Compound; Method; Remark; per-atom formation energy [eV/atom]
amorphous In0.56Sn0.36Te0.08; ML-r²SCAN+rVV10; a learned potential made the glass; 0.04
amorphous silicon-carbon (42 at.% Si and 58 at.% C, mass density 1.587 g cm⁻³); ML-r²SCAN+rVV10; a learned potential made the glass; 0.50
amorphous Si62N32B6 at 2.603 g/cm³; ML-r²SCAN+rVV10; a learned potential made the glass; -0.41
amorphous Ga0.46Ti0.32Se0.22; ML-r²SCAN+rVV10; a learned potential made the glass; -0.46